- Sr5Fe3O12Cl [P-1]: ML-r²SCAN+U shifted to the HSE06 gap efficiency of an ideal solar cell 0.5 μm thick by direct absorption 21.8 %
- TlNiInI6 [I-42d]: ML-r²SCAN+U+rVV10 shifted to the HSE06 gap efficiency of an ideal solar cell 0.5 μm thick by direct absorption 11.8 %
- MnCr4Hg4Pb7O24 [Pna21]: ML-r²SCAN+rVV10 shifted to the HSE06 gap efficiency of an ideal solar cell 0.5 μm thick by direct absorption 14.3 %
- Fr2AgF5 [P4/mmm]: ML-r²SCAN shifted to the HSE06 gap efficiency of an ideal solar cell 0.5 μm thick by direct absorption 6.5 %
- Sr8As5H [I-4]: ML-r²SCAN+rVV10 shifted to the HSE06 gap efficiency of an ideal solar cell 0.5 μm thick by direct absorption 18.4 %
- Rb2HgSnTe4 [I-42m]: ML-r²SCAN+rVV10 shifted to the HSE06 gap efficiency of an ideal solar cell 0.5 μm thick by direct absorption 16.2 %
- Si8H9BrN4O [P-1]: ML-r²SCAN+rVV10 shifted to the HSE06 gap efficiency of an ideal solar cell 0.5 μm thick by direct absorption 0.1 %
- BaCo3(CO3)4 [R3]: ML-r²SCAN+U shifted to the HSE06 gap efficiency of an ideal solar cell 0.5 μm thick by direct absorption 0.0 %
- Pu3SiIBr6 [P3m1]: ML-r²SCAN+rVV10 shifted to the HSE06 gap efficiency of an ideal solar cell 0.5 μm thick by direct absorption 25.6 %
- AlBS3 [Cmc21]: ML-r²SCAN+rVV10 shifted to the HSE06 gap efficiency of an ideal solar cell 0.5 μm thick by direct absorption 1.1 %
- Ba6N3H2I [P-3m1]: ML-r²SCAN shifted to the HSE06 gap efficiency of an ideal solar cell 0.5 μm thick by direct absorption 14.7 %
- TlLaH2Cl6 [R3]: ML-r²SCAN+rVV10 shifted to the HSE06 gap efficiency of an ideal solar cell 0.5 μm thick by direct absorption 0.0 %
- NaInSbH [P3m1]: ML-r²SCAN shifted to the HSE06 gap efficiency of an ideal solar cell 0.5 μm thick by direct absorption 25.2 %
- MgSr3Te4 [P-4m2]: ML-r²SCAN+rVV10 shifted to the HSE06 gap efficiency of an ideal solar cell 0.5 μm thick by direct absorption 4.3 %
- Tl4PbSe3 [P4/ncc]: ML-r²SCAN+rVV10 shifted to the HSE06 gap efficiency of an ideal solar cell 0.5 μm thick by direct absorption 5.2 %
- Tl2FeS2 [Ibam]: ML-r²SCAN shifted to the HSE06 gap efficiency of an ideal solar cell 0.5 μm thick by direct absorption 24.3 %
- ScAlN2 [Pmc21]: ML-r²SCAN shifted to the HSE06 gap efficiency of an ideal solar cell 0.5 μm thick by direct absorption 0.2 %
- Mg3Cd9TeW3O24 [I-42m]: ML-r²SCAN+U shifted to the HSE06 gap efficiency of an ideal solar cell 0.5 μm thick by direct absorption 0.4 %
- K3Ta7O19 [P63/m]: ML-r²SCAN+rVV10 shifted to the HSE06 gap efficiency of an ideal solar cell 0.5 μm thick by direct absorption 0.0 %
- NaNpTiO6 [P-31c]: ML-r²SCAN shifted to the HSE06 gap efficiency of an ideal solar cell 0.5 μm thick by direct absorption 2.7 %
- AuScO3 [Cmmm]: ML-r²SCAN shifted to the HSE06 gap efficiency of an ideal solar cell 0.5 μm thick by direct absorption 4.6 %
- Ba3CrN4 [Pnma]: ML-r²SCAN shifted to the HSE06 gap efficiency of an ideal solar cell 0.5 μm thick by direct absorption 9.1 %
- NaTl2SrBr5 [Cmc21]: ML-r²SCAN+rVV10 shifted to the HSE06 gap efficiency of an ideal solar cell 0.5 μm thick by direct absorption 0.2 %
- Na5LuTiV2O11 [P-6c2]: ML-r²SCAN shifted to the HSE06 gap efficiency of an ideal solar cell 0.5 μm thick by direct absorption 0.0 %
- CaMg5Sb4 [P-3m1]: ML-r²SCAN+rVV10 shifted to the HSE06 gap efficiency of an ideal solar cell 0.5 μm thick by direct absorption 8.1 %
- C16H19NO2S [P-1]: ML-r²SCAN+rVV10 shifted to the HSE06 gap efficiency of an ideal solar cell 0.5 μm thick by direct absorption 0.0 %
- C8H6Br2HgSe4 [Cmcm]: ML-r²SCAN+rVV10 shifted to the HSE06 gap efficiency of an ideal solar cell 0.5 μm thick by direct absorption 8.0 %
- Na2LaPuS4 [P2/m]: ML-r²SCAN shifted to the HSE06 gap efficiency of an ideal solar cell 0.5 μm thick by direct absorption 9.6 %
- Ge6H4ClHgIrO2 [C2/c]: ML-r²SCAN+rVV10 shifted to the HSE06 gap efficiency of an ideal solar cell 0.5 μm thick by direct absorption 15.0 %
- RbTlZn2Cl6 [C2/c]: ML-r²SCAN+rVV10 shifted to the HSE06 gap efficiency of an ideal solar cell 0.5 μm thick by direct absorption 0.0 %
- Zn3In2Te6 [Cm]: ML-r²SCAN+rVV10 shifted to the HSE06 gap efficiency of an ideal solar cell 0.5 μm thick by direct absorption 27.4 %
- Tl6SnTe10 [C2]: ML-r²SCAN+rVV10 shifted to the HSE06 gap efficiency of an ideal solar cell 0.5 μm thick by direct absorption 18.9 %